ML-r²SCAN+U gives Ac3AlO6 (No. 36) (remark: without LO-TO splitting) a highest zone-center phonon frequency of 713 cm-1.
ML-r²SCAN+rVV10 with HSE06 band edges gives La incorporated on the Hg sublattice (La_Hg) in CdHgS2 (No. 33) (Δμ at the growth limit of lowest defect ΔHf) (remark: further charges may be stable) a formation energy with Fermi level in mid gap of 0.73 eV.
ML-r²SCAN+rVV10 predicts that CdInPSe (No. 31) has a mean lattice thermal conductivity with one isotope of each element at 300 K by the Boltzmann equation in r2SCAN of 8.2 W/(m K).
ML-r²SCAN+rVV10 with HSE06 band edges predicts that CuInO2(01-12) with a CaCN2(01-12) overlayer has a valence offset (film less substrate) of -0.77 eV.
ML-r2SCAN meta-GGA predicts that the interface between PtRe and amorphous ZrO2 (remark: a learned potential made the glass) has a unrelaxed work of separation of 2.05 J/m².
ML-r²SCAN+rVV10 predicts that In(101) on La-ended La2SiO5(010) (X1 oxyorthosilicate structure) (remark: this method failed a lab check) has a work of separation of 0.62 J/m².
ML-r2SCAN meta-GGA gives VGe2 on 3C-SiC(001) an interface energy of 2.17 J/m².
ML-r²SCAN, quasi-harmonic to first order predicts that Al5Mn7Pt4 (No. 215) has a mean linear thermal expansion at 300 K by r2SCAN of 13.0 10⁻⁶/K.